ML estimates (not first-principles results).

[ML-r²SCAN+rVV10] monolayer BiOCl on RuO2(110): work per unit area to rigidly separate the interface = 0.43 J/m²
[ML-DFT-LDA] Zr3In4Pd3 [P-3, No. 147]: shear modulus = 44.9 GPa
[ML-r2SCAN meta-GGA] amorphous SiO2/HfO2 stack with an oxide layer whose cations are 50% actinium and 50% gallium (remark: a learned potential made the glass; this method failed a lab check; the HfO2 is largely crystalline): Vt shift = -0.366 V
[ML-DD-RSH-CAM] Ca3WO6 [R-3], interstitial H (remark: further charges may be stable): donor level (+/0) above Ev = 4.84 eV
[ML-r²SCAN+U] Y2CoF8 [C2/m, No. 12], (010) face: E_surf = 0.59 J/m²
[ML-r²SCAN+rVV10] two-layer Au2Se5 slab (remark: this method failed a lab check): interfacial work of separation = 0.336 J/m²
[ML-r²SCAN+rVV10] columbite CaNb2O6(100)/cubic SrTiO3(100) junction (remark: this method failed a lab check): separation work = 1.53 J/m²
[ML-r²SCAN+rVV10] InSb15I48 [Cm, No. 8], (31-1) face: E_surf = 0.16 J/m²